Estimates, from a fitted model

# ML-estimated band-gap energy [eV]; ML-estimated formation enthalpy [eV/at.]; ML-estimated volume per atom [Å³]
Re2MnMgO10, 2.49, -1.91, 15.10
Tb6MnH6C4S15, 2.44, -1.15, 18.37
CrCl1.2Br1.8, 1.73, -1.20, 24.6
Al1.8Ge0.2Se3, 2.71, -1.04, 24.7
CdCu2Ge2S6, 2.00, -0.49, 20.4
In0.9Ga0.3As0.1P0.7, 0.99, -0.30, 24.4
Na2Zn(SiS3)2, 3.72, -1.09, 22.2
Mn0.2Zn0.8SiN2, 3.93, -1.01, 10.88
In3Y8Cs3Ge2Te14, 1.05, -1.25, 34.6
Na2SiTe3, 1.68, -0.67, 31.1
Tl2LaGaS0.08Se3.92, 1.77, -1.08, 28.1
Li18Co5NCl25, 3.71, -1.72, 18.25
GaScTe3, 0.68, -0.92, 30.3
BiCuOS0.5Te0.5, 0.64, -0.70, 17.86
Ti3K2Tb2O10, 3.32, -3.32, 12.66
Sn3ZrS5, 1.18, -0.92, 23.9
Mg1.96Cd0.04Ge, 0.68, -0.35, 21.8
Nb2EuS6 (C2/m), 1.12, -1.39, 21.4
Ag8SnTe6, 0.51, -0.17, 26.1
SnRhMo (No. 216), 0.30, -0.22, 17.35
Cu2GeSe2.3S0.7, 1.12, -0.31, 20.8
Cd0.98Zn0.02Se, 1.74, -0.73, 27.9
Ta2CoPb3O9, 2.55, -2.14, 13.30
SrTe2H2O8, 3.70, -1.54, 12.29
CuLi3O20V7, 1.98, -2.33, 11.89
Lu10Ga6FeBi2S28, 1.74, -1.53, 22.0
SnSrLi2Se4, 2.25, -1.28, 25.1
Sn3PN4F3, 2.79, -1.01, 15.42
Na1.14Mg1.83Al4.74Si0.369Ge0.861O12, 6.13, -3.12, 11.66
In3AsS3, 1.66, -0.62, 25.6
AlTe4SeBr9, 1.64, -0.59, 34.0
Ge0.97Si0.03S (No. 160), 1.67, -0.36, 21.6